compound & space group & functional & mean interband ε2 from 800 to 2500 nm \\
\hline
PdIn$_{3}$ & Pnma & ML-r2SCAN & 62.7 \\
Ti$_{6}$RhBi$_{2}$ & P$\bar{6}$2m & ML-r2SCAN & 39.8 \\
Ti2NiRu3 & R-3m & ML-r2SCAN & 69.5 \\
Hf$_{2}$Ni$_{2}$Fe$_{2}$InMn & P$\bar{4}$m2 & ML-r2SCAN & 35.2 \\
Ti$_{5}$TlS$_{5}$ & C2/m & ML-r2SCAN & 28.1 \\
Pd3P & Imm2 & ML-r2SCAN & 39.0 \\
V$_{3}$CrIr$_{4}$ & Pmmm & ML-r2SCAN & 47.0 \\
YNbRu$_{2}$ & P4/mmm & ML-r2SCAN & 34.8 \\